According to ML-r2SCAN, EuHgAs (P63/mmc) has an elastic constant (C12) of 41 GPa.
At the ML-r2SCAN level, Ca2ZnAl3 (P63/mmc) shows an elastic constant (C12) of 30 GPa.
At the ML-r2SCAN level, Zn(ClO4)2 (P21/c) shows an elastic constant (C12) of 22 GPa.
At the ML-r2SCAN level, BaMg3 (R-3m) shows an elastic constant (C12) of 15 GPa.
According to ML-r2SCAN, Sr2K2F7 (Cmcm) has an elastic constant (C12) of 32 GPa.
At the ML-r2SCAN level, NiPd3Zn2 (Cmmm) shows an elastic constant (C12) of 117 GPa.
At the ML-r2SCAN level, YNiGa3 (Pnma) shows an elastic constant (C12) of 62 GPa.
At the ML-r2SCAN level, YCrCu5Si4SnRu (F-43m) shows an elastic constant (C12) of 90 GPa.
At the ML-r2SCAN level, Nb3InN (Pm-3m) shows an elastic constant (C12) of 155 GPa.
At the ML-r2SCAN level, Y2ZnGe3 (Fmmm) shows an elastic constant (C12) of 57 GPa.
At the ML-r2SCAN level, RhP2 (rhodium diphosphide) (I4/mcm) shows an elastic constant (C12) of 95 GPa.
According to ML-r2SCAN, CaIrP3 (Cmmm) has an elastic constant (C12) of 69 GPa.